Estimated by a model fitted to DFT

Task: estimate the estimated r²SCAN+rVV10 result for Y (0001) on top of RuO2 (110) (remark: this method has passed no lab check, and failed one on pairs that react).
Answer: work of separation 5.65 J/m²

Q: What does estimated r²SCAN+rVV10 give for a PdTe (10-10)/BaZrO3 (100) junction (remark: this method failed a lab check: work of separation)?
A: The work of separation is 0.53 J/m².

Q: What does estimated r²SCAN+rVV10 give for I4/mmm TiAl3(101) on I4/m Hf5Te4(110)?
A: The work of separation is 1.65 J/m².

Task: estimate the estimated r²SCAN+rVV10 result for a CuSe2 (010)/FeP2 (010) junction (remark: this method failed a lab check: work of separation).
Answer: work of separation 1.44 J/m²

Q: What does estimated r²SCAN+rVV10 give for a HfN (100)/InAs (100) junction (remark: this method failed a lab check: work of separation)?
A: The work of separation is 1.73 J/m².

Q: What does estimated r²SCAN+rVV10 give for a TiN (100)/Ag2O (100) junction (remark: this method failed a lab check: work of separation)?
A: The work of separation is 2.62 J/m².

Q: What does estimated r²SCAN+rVV10 give for a CuS2 (110)/ScPt (110) junction?
A: The work of separation is 3.12 J/m².

Task: estimate the estimated r²SCAN+rVV10 result for a W2C (010)/MgCu2 (110) junction.
Answer: work of separation 3.83 J/m²

Q: What does estimated r²SCAN+rVV10 give for an YSi (010)/CuGaSe2 (110) junction (remark: this method failed a lab check: work of separation)?
A: The work of separation is 1.52 J/m².

Task: estimate the estimated r²SCAN+rVV10 result for TiN (001) on top of PbWO4 (101) (remark: this method failed a lab check: a work of adhesion's change between two substrates).
Answer: work of separation 0.96 J/m²

Task: estimate the estimated r²SCAN+rVV10 result for a hexagonal MoTe2 (0001)/PbBrF (001) junction.
Answer: work of separation 0.26 J/m²

Q: What does estimated r²SCAN+rVV10 give for CoAl (110) on top of B-terminated HfB2 (0001) (remark: this method has passed no lab check, and failed one on pairs that react)?
A: The work of separation is 4.53 J/m².